However they are worded, all statements below give machine-learned estimates of the named method's results, not calculations or measurements. Some random noise has been added.

Applied to a single carbon interstitial bound to a complex of one vacancy and two Sb on adjoining lattice sites in diamond-cubic Ge (Fd-3m) (remark: all defects neutral), ML-HSE06 gives the interstitial-to-cluster binding energy as about 2.3 eV.
ML-HSE06 puts the binding energy (positive if they attract) (between neutral defects) for the Co_Ge–O_i center in diamond-cubic Ge (No. 227) at about 0.9 eV.
The ML-HSE06 result for the E_bind (neutral pair from neutral constituents, > 0 is attractive) of Cl on a lattice site complexed with P on a lattice site in diamond-cubic germanium (#227) is 1.3 eV.
Turning to Be on Ge's site next to Ni on Si's site in zinc-blende SiGe (F-43m, an ordered alloy), the ML-HSE06 binding energy (positive if they attract) (between neutral defects) amounts to about 0.2 eV.
Estimated binding energy (positive if they attract) (between neutral defects) for the hafnium–ruthenium complex (Hf_i–Ru_i) in α-Ge (ML-HSE06): 2.00 eV.
We consider Al on Si's site next to Hf on Ge's site in zinc-blende SiGe (F-43m, an ordered alloy), for which the ML-HSE06 binding energy for neutral defects (energy released on pairing) is about 0.1 eV.
If you need the total neutral-cluster binding energy for a monovacancy with one Si and three Bi substituted in its first shell in diamond-cubic Ge (Fd-3m), ML-HSE06 gives about 4.66 eV.
At the ML-HSE06 level, the binding energy Eb for neutral defects (positive = bound) for a complex of a substitutional Nb impurity and a substitutional Y impurity (Nb_Ge–Y_Ge) in Ge is 2.98 eV.
The ML-HSE06 data give the interstitial binding energy (relative to the existing neutral cluster and a distant neutral interstitial, positive if bound) for the complex formed when an extra niobium atom between lattice sites joins a vacancy decorated with four Be on adjacent substitutional sites in diamond cubic Si (Fd-3m) as about 2.4 eV.
Next is diamond-cubic germanium (Fd-3m) containing the manganese interstitial attached to the vacancy-dopant cluster Mg4V, where ML-HSE06 puts the attachment energy (one extra neutral interstitial joining a neutral cluster, positive if bound) at about 2.4 eV.
Question: For the complex formed when an extra copper atom between lattice sites joins a monovacancy with four B substituted in its first shell in diamond-cubic Ge (Fd-3m, cubic) (remark: all defects neutral), what is the incremental interstitial binding energy in ML-HSE06? Answer: 2.3 eV.
System: a substitutional Fe impurity at the Ge site complexed with the Pt interstitial in zinc-blende SiGe (chemically ordered alloy); functional: ML-HSE06; association energy (positive = bound) for neutral pair from neutral constituents: 1.5 eV.
Based on ML-HSE06, the binding energy (positive if they attract) (between neutral defects) for a nearest-neighbor Tiᵢ–Fe_Si pair in diamond cubic Si (Fd3̄m) is estimated at 2.57 eV.
In the case of interstitial manganese held at a single Bi4V defect in silicon-I (remark: all defects neutral), the stepwise interstitial binding energy from ML-HSE06 is about 0.88 eV.
The ML-HSE06 functional places the association energy (neutral pair from neutral constituents, isolated defects minus complex) for the S-In pair (S_i–In_Ge) in zinc-blende Si0.5Ge0.5 (compositionally ordered alloy) at about 0.8 eV.
The binding energy (positive if they attract) (between neutral defects) that ML-HSE06 assigns to the Al interstitial next to the Zn interstitial in Ge is about 0.7 eV.
Q: What is the ML-HSE06 binding energy E_b for neutral defects (> 0 is attractive) for Pd on Si's site next to interstitial Sc in diamond cubic Si (Fd-3m)? A: 1.9 eV.
